Machine-learning estimates for known or invented materials (not first-principles results).

| Crystal | Symmetry | Method | Electron-phonon resistivity at 300 K [micro-ohm cm] |
|---|---|---|---|
| Rb2YPaSe4 | Pmmm | ML-r2SCAN | 88 |
| Sr3Ag4Al7 | C2/m, monoclinic | ML-r2SCAN | 36.0 |
| HfRh2 | Fd-3m, cubic | ML-PBEsol+SOC | 44.8 |
| CaPtZn | P213 | ML-PBEsol+SOC | 22.2 |